Rough figures, taken from calculations and perturbed at random

Si_Zr with a neighbouring V_Zr in ZrN [Fm-3m] (rock-salt) was studied in approximate r2SCAN (remark: The lowest form has the vacancy as far from the guest as the definition allows, so they may repel, and be kept together only by the definition), where its energy barrier for diffusion (excluding formation) (in all three dimensions) equals 2.67 eV.
O atom at an interstitial site carrying total charge 0 in ZnTe (zinc-blende) was studied in approximate r2SCAN, where its migration barrier (in all three dimensions) equals 1.03 eV.